# Output of a DFT surrogate for known or invented materials (not calculations)

According to an ML model of the study of a defect (r²SCAN+rVV10, against HSE06's band edges), interstitial H in PbPtF6 (R-3) (remark: further charges may be stable) has a mid-gap defect formation energy in the most favourable chemical-potential limit of 0.96 eV.